Estimates from a network trained on simulations for materials that may not exist (not simulated directly).

Lu2NiHRhO6 [P4/nmm], at 300 K
functional: ML-r2SCAN+U
τ_median of heat-conducting phonons: 11.7 ps

MgCaZnAsP [Cmc2₁], at 300 K
functional: ML-DFT (r2SCAN)
τ_median of heat-conducting phonons: 11.7 ps

Ba4Ru4O11 [P1], at 300 K
functional: ML-DFT (r2SCAN)
τ_median of heat-conducting phonons: 4.6 ps

NaAsTeO₆ [I4̄m2], at 300 K
functional: ML-DFT (r2SCAN)
τ_median of heat-conducting phonons: 8.5 ps

NZP-type CaHf₄(PO₄)₆, at 300 K
functional: ML-DFT (r2SCAN)
τ_median of heat-conducting phonons: 2.35 ps

Ba₇Pb(BO₃)₆ [R3], at 300 K
functional: ML-DFT (r2SCAN)
τ_median of heat-conducting phonons: 7.2 ps

neodymium oxytungstate [C2/c], at 300 K
functional: ML-DFT (r2SCAN)
τ_median of heat-conducting phonons: 10.6 ps

Ba₇Ti(BO₃)₆ [R3̄], at 300 K
functional: ML-DFT (r2SCAN)
τ_median of heat-conducting phonons: 6.9 ps

GaCrTe₃ [Pnma], at 300 K
functional: ML-DFT (r2SCAN)
τ_median of heat-conducting phonons: 48 ps

TaCd₂GaSi₃N₈ [P2₁/c], at 300 K
functional: ML-DFT (r2SCAN)
τ_median of heat-conducting phonons: 68 ps

Ba₁₃Sr₃BeGeO₁₉ [P2₁2₁2], at 300 K
functional: ML-DFT (r2SCAN)
τ_median of heat-conducting phonons: 5.5 ps

Mg₂Zn₇HgS₁₀ [P3m1], at 300 K
functional: ML-DFT (r2SCAN)
τ_median of heat-conducting phonons: 14.6 ps